Read every value below as a machine-learned estimate of what the stated method would give, not as a calculation or measurement. Some random noise has been added.

Within ML-predicted HSE06, the interstitial trapping energy (energy before capture minus energy after, neutral charge states throughout) for the complex formed when an interstitial Pt atom joins the SeV cluster in Ge comes to about 3.2 eV.
Property: neutral binding energy (referenced to the two isolated neutral defects, positive if pairing is favoured); system: the nearest-neighbour configuration of Ru at an interstitial site and B at a site normally held by Si in silicon; ML-predicted HSE06 value: about 1.5 eV.
Method: ML-predicted HSE06; property: total binding energy (fully separated minus clustered, neutral charge states throughout); structure: a single Bi2Zn2V defect in germanium; value: about 5.17 eV.
Checked the ML-predicted HSE06 pair binding strength (energy by which the neutral pair lies below its separate neutral constituents) for the 1NN complex of one Ag atom in an interstitial position with a single Hf atom replacing Si in Si (Fd-3m) and got about 2.5 eV.
ML-predicted HSE06 puts the interstitial trapping energy (energy before capture minus energy after, neutral charge states throughout) for interstitial Mo bound to the vacancy-centred Ga2V cluster in germanium at 2.4 eV.
Turning to germanium containing Ni at an interstitial site attached to a vacant site bordered by three Zn in substitutional positions, the ML-predicted HSE06 trap binding energy (last interstitial only, all species neutral, positive if trapped) amounts to 1.61 eV.
For a cluster of one Mg substituted next to a vacancy in Ge after capturing Ru at an interstitial site, the interstitial trapping energy (energy before capture minus energy after, neutral charge states throughout) expected from ML-predicted HSE06 is 2.25 eV.
The ML-predicted HSE06 data give the binding energy for one Mn atom in an interstitial position with substitutional N as its nearest neighbour in Ge (remark: all defects neutral) as 3.1 eV.
Q: What is the ML-predicted HSE06 pair dissociation energy (energy needed to split the neutral pair into isolated neutral defects) for SiGe with the S interstitial sitting right next to Cr at an interstitial site? A: 1.0 eV.
Next is an interstitial Co atom held at a cluster of four N substituted next to a vacancy in germanium, where ML-predicted HSE06 puts the sequential binding energy (energy with which the preformed neutral cluster holds one further neutral interstitial) at 0.2 eV.
For the neutral binding energy (referenced to the two isolated neutral defects, positive if pairing is favoured) of a defect pair in germanium with substitutional Nb next to the Cr-on-Ge substitution, ML-predicted HSE06 yields 2.0 eV.
Method: ML-predicted HSE06; property: binding energy (separated minus paired, all defects neutral); structure: the 1NN complex of Re occupying one Si site with substitutional Li on the Ge site in SiGe, ordered as zinc blende (the real alloy is random); value: 2.74 eV.
Density functional theory with ML-predicted HSE06 puts the interstitial binding energy (relative to the existing neutral cluster and a distant neutral interstitial, positive if bound) for an interstitial W atom trapped by the vacancy-dopant cluster GeV in Si (Fd-3m) at 3.42 eV.
For a pair of adjacent defects in SiGe, ordered as zinc blende (the real alloy is random) comprising an extra F atom between lattice sites and Ga occupying one Ge site, ML-predicted HSE06 gives the pair dissociation energy (energy needed to split the neutral pair into isolated neutral defects) as 1.2 eV.
For the N2V complex in Si with an interstitial C atom attached (remark: all defects neutral), the interstitial-to-cluster binding energy at the ML-predicted HSE06 level of theory is 2.3 eV.
Result for a single Al interstitial paired with a single Pd interstitial at nearest-neighbour distance in germanium, ML-predicted HSE06 level, neutral complex binding energy: 1.3 eV.
